Estimates, from a fitted model

For each compound: ML-estimated Debye temperature Θ_D [K]; ML-estimated Young's modulus [GPa]; ML-estimated rigidity modulus [gigapascals]
B3Bi4Ce3: 206, 88, 35.1
AsNiY: 332, 139, 52
YBr3O9: 273, 48.7, 19.2
LuGa2V5 (I4/mmm, tetragonal): 338, 160, 61
GdCu2As2: 266, 100, 39.6
Co0.21Au0.79: 184, 106, 36.8
Ca2Cu2Mn(SeO)2: 269, 92, 36.4
Si1.17Ge5As1.83: 307, 90, 37.3